Machine-learning estimates, not calculations

Crystal  Space group  System  Method  Remark  Result
diamond cubic Si  Fd-3m  (B_Si–S_Si) defect complex  estimated HSE06  shallow levels aren't counted  (0/+1) charge transition level above the VBM 0.84 eV
β-Si3N4  -  interstitial gallium (Ga_i) diffusion, charge state 0  surrogate HSE06  -  migration barrier 0.26 eV
zinc-blende SiGe  F-43m  N on Ge's site next to interstitial O, an ordered alloy  estimated HSE06  shallow levels aren't counted  (0/+1) charge transition level above the VBM 0.33 eV
diamond-cubic Ge  -  (Ga_Ge–Te_Ge) defect complex  ML-predicted HSE06  -  E_bind for Ga_Ge⁻¹ + Te_Ge⁺² ⇌ (Ga_Ge–Te_Ge)⁺¹ (positive means attraction) 0.83 eV
wurtzite GaN  -  (Hf_Ga–Be_i) defect complex  surrogate HSE06  shallow levels aren't counted  (+1/+3) charge transition level above the VBM 2.84 eV
2H-MoS2  P63/mmc  (Na_Mo–Sc_Mo) defect complex  surrogate HSE06  -  E_bind for neutral pair from neutral constituents (positive means attraction) 0.81 eV
HfZrO4  Pc  Si migration by the interstitial mechanism, ordered ferroelectric, charge +2  estimated r²SCAN  -  migration barrier 1.65 eV
zinc-blende GaAs  -  rhenium–vacancy pair moving on the gallium sublattice, charge state -4  estimated r²SCAN  -  migration barrier 2.15 eV
orthorhombic HfO2  Pca21  (K_Hf–F_i) defect complex  ML-estimated HSE06  -  E_bind for K_Hf⁻³ + F_i⁻¹ ⇌ (K_Hf–F_i)⁻⁴ (positive means attraction) 0.44 eV
zinc-blende ZnS  F-43m  (Mg_Zn–V_S) defect complex  ML-predicted HSE06  -  E_bind for Mg_Zn⁰ + V_S⁺² ⇌ (Mg_Zn–V_S)⁺² (positive means attraction) 0.07 eV
monoclinic ZrO2  P21/c  (K_Zr–V_Zr) defect complex  estimated HSE06  -  E_bind for K_Zr⁻³ + V_Zr⁻⁴ ⇌ (K_Zr–V_Zr)⁻⁷ (positive means attraction) -0.98 eV
zinc-blende ZnSe  -  tin–vacancy pair moving on the zinc sublattice, charge state -2  ML-estimated HSE06  -  migration barrier 1.61 eV
beta-Ga2O3  -  (Y_Ga–Mn_i) defect complex  ML-HSE06  shallow levels aren't counted  (+1/+2) charge transition level above the VBM 2.59 eV
ceria (CeO2)  Fm-3m  Ba on Ce's site next to Ce on O's site  ML-HSE06  -  E_bind for Ba_Ce⁻² + Ce_O⁺¹ ⇌ (Ba_Ce–Ce_O)⁻¹ (positive means attraction) 1.17 eV
fluorite-type CoSi2  -  oxygen–vacancy pair moving on the cobalt sublattice  ML-estimated r²SCAN  -  migration barrier 2.88 eV
rutile TiO2  P42/mnm  (C_O–Cl_O) defect complex  ML-HSE06  -  E_bind for neutral pair from neutral constituents (positive means attraction) 0.98 eV
w-AlN  -  (Y_Al–Cr_i) defect complex  surrogate HSE06  -  E_bind for Y_Al⁰ + Cr_i⁺¹ ⇌ (Y_Al–Cr_i)⁺¹ (positive means attraction) 0.32 eV
zinc-blende InP  F-43m  Na on In's site next to interstitial H  ML-predicted HSE06  -  E_bind for Na_In⁻² + H_i⁺¹ ⇌ (Na_In–H_i)⁻¹ (positive means attraction) 1.3 eV
cubic ZnTe  F-43m  (Cd_Zn–Sc_Zn) defect complex  ML-HSE06  -  E_bind for Cd_Zn⁰ + Sc_Zn⁻¹ ⇌ (Cd_Zn–Sc_Zn)⁻¹ (positive means attraction) 0.06 eV
4H-SiC  P63mc  Sc on Si's site next to interstitial Li  ML-HSE06  -  E_bind for Fermi energy at the conduction band edge (positive means attraction) 0.92 eV
wurtzite ZnO  P63mc  C on Zn's site next to Cu on Zn's site  ML-HSE06  -  E_bind for C_Zn⁺² + Cu_Zn⁰ ⇌ (C_Zn–Cu_Zn)⁺² (positive means attraction) 0.51 eV
cubic C  Fd-3m  (N_C–Cl_i) defect complex  ML-HSE06  shallow levels aren't counted  (0/+1) charge transition level above the VBM 1.96 eV
cubic BN  F-43m  (Lu_B–Si_B) defect complex  ML-estimated HSE06  shallow levels aren't counted  (-1/+1) charge transition level above the VBM 5.24 eV
bixbyite In2O3  Ia-3  Cd on In's site next to Ga on In's site  ML-HSE06  shallow levels aren't counted  (0/+1) charge transition level below the CBM 2.15 eV
hexagonal La2O3  P-3m1  (Zr_La–H_i) defect complex  surrogate HSE06  -  E_bind for neutral pair from neutral constituents (positive means attraction) 3.49 eV
2H-WS2  P63/mmc  I on S's site next to interstitial Ni  surrogate HSE06  -  E_bind for Fermi energy at the valence band edge (positive means attraction) -0.64 eV
fluorite-type NiSi2  -  germanium–vacancy pair moving on the nickel sublattice  ML-estimated r²SCAN  -  migration barrier 3.29 eV
α-Al2O3  R-3c  (B_Al–Ti_Al) defect complex  ML-predicted HSE06  shallow levels aren't counted  (+1/+2) charge transition level below the CBM 7.69 eV
zinc-blende AlAs  -  chlorine–vacancy pair moving on the arsenic sublattice, charge state -1  ML-predicted HSE06  -  migration barrier 2.8 eV
monoclinic InGaZnO4  P2/m  (Al_Ga–Nb_In) defect complex, an ordered alloy  surrogate HSE06  -  E_bind for Fermi energy at the valence band edge (positive means attraction) 0.04 eV
cassiterite (SnO2)  -  (Ti_Sn–Be_i) defect complex  ML-predicted HSE06  -  E_bind for Fermi energy at mid-gap (positive means attraction) 0.36 eV
rhombohedral LaAlO3  R-3c  (Mo_Al–P_La) defect complex  ML-predicted HSE06  -  E_bind for Mo_Al⁰ + P_La⁻² ⇌ (Mo_Al–P_La)⁻² (positive means attraction) 1.3 eV